Output of a DFT surrogate for real and hypothetical materials

amorphous Ga-Sb (28 at.% Sb, balance Ga) | ML-HSE06 (remark: a learned potential made the glass) | predicted electronic gap not counting tail states 1.59 eV
amorphous Ta-Ti-Si-O (cation ratio Ta:Ti:Si = 81:14:5) | ML-HSE06 (remark: a learned potential made the glass) | predicted electronic gap counting tail states 4.41 eV
amorphous S-As-Si (15 at.% As and 5 at.% Si, balance S) | ML-HSE06 (remark: a learned potential made the glass) | predicted electronic gap not counting tail states 3.04 eV
amorphous Ga23Si12Te65 | ML-HSE06 (remark: a learned potential made the glass) | predicted electronic gap not counting tail states 1.61 eV
amorphous Ga47As24Se16Te13 | ML-r2SCAN+D3 (remark: a learned potential made the glass) | predicted electronic gap not counting tail states 1.60 eV
amorphous Si<sub>33.3</sub>Al<sub>3.7</sub>O<sub>44.7</sub>N<sub>18.3</sub> | ML-HSE06 (remark: a learned potential made the glass) | predicted electronic gap counting tail states 4.87 eV
amorphous Ga22Se11S47Te20 | ML-r2SCAN+D3 (remark: a learned potential made the glass) | predicted electronic gap not counting tail states 1.14 eV
amorphous Sb7Si93 | ML-r2SCAN+D3 (remark: a learned potential made the glass) | predicted electronic gap not counting tail states 1.70 eV